Rough figures, taken from calculations and perturbed at random

Task: estimate the approximate HSE06 result for a nearest-neighbor pair of Y at a Hf site and Y at a Hf site in monoclinic HfO2.
Answer: binding energy (positive if they attract) (Y_Hf(-1) + Y_Hf(-1) → Y_Hf–Y_Hf(-2)) 0.17 eV